Rough figures, taken from calculations and perturbed at random.

For a system consisting of iridium-vacancy-assisted migration of iridium-site indium in cubic Ir (iridium) (Fm$\bar{3}$m, fcc), the approximate r2SCAN ΔE$_{m}$ for 3D migration is 2.9 eV.
In approximate HSE06, the barrier to migration along the (0 0 1) plane associated with interstitial silver ($\mathrm{Ag_{i}}$) diffusion in tetragonal SnO (stannous oxide) (P4/nmm, tetragonal, +1 charge state) is 0.3 eV.
The energy change on moving the impurity from the main interface site to the Si site in the bulk of Si$_{0.75}$Ge$_{0.25}$ that approximate r2SCAN assigns to Si$_{0.75}$Ge$_{0.25}$ on (110) Si with As substitution for either Ge or Si at the interface (impurity sheet density 1.19×10¹⁴ cm⁻²) (remark: the alloy is an ordered stand-in) is about 0.05 eV.
The predicted electron barrier from HfSSe into PtSeTe for a bilayer with PtSeTe on top of HfSSe (remark: unreliable, as it has next to no gap), using approximate r2SCAN+rVV10 with HSE06 band edges, is about 1.47 eV.
Estimated highest saddle-point energy for solute jumps for Te migration by the vacancy mechanism in SiC (F-43m, 3C, on Si's site, paired with a vacancy of Si, charge +1, unpaired electrons: 1) (approximate r2SCAN): about 5.20 eV.
The entry for the $\mathrm{P_{C}}$–$\mathrm{Mg_{Si}}$ complex in 4H-silicon carbide (P6$_{3}$mc) records the approximate r2SCAN trap level E$_{t}$ − E$_{v}$ (+/0) as about 0.11 eV.
Q: What is the approximate r2SCAN (Ansatz, on a learned potential's structure, mesh ang: 45) per-defect segregation energy for the Cu Σ7(123) GB with interstitial S at site 3 and substitutional C at the compressed site (2× supercell)? A: -0.7 eV.
The approximate r2SCAN value of the metastable trap level E$_{t}$ − E$_{v}$ (+/0) for P on Si's site next to interstitial H in HfSiO4 (I41/amd) is 2.02 eV.
If you need the energy difference ΔE (Ga site in the 2nd GaAs atomic plane minus main interfacial site) for Sc replacing Al or Ga at the interface of AlAs grown on GaAs(001) (impurity sheet density 1.56×10¹⁴ cm⁻²), approximate HSE06 gives about 0.04 eV.
Note on sample 1 of the interface between amorphous Ti$_{0.62}$(Si,Ge)0.38 and the underlying Si$_{0.5}$Ge$_{0.5}$ with As-for-Ge substitution in the film (site 7, adjacent to 8 Ti and 1 Si): shift in the Schottky barrier for electrons with approximate r2SCAN (VASP, relaxed, k points: 4) is 0.0 eV.
If approximate r2SCAN+rVV10 with HSE06 band edges is used for the PbSe (111)/WS$_{2}$ (0001) interface, the resulting electron barrier from WS$_{2}$ into PbSe is about -0.2 eV.
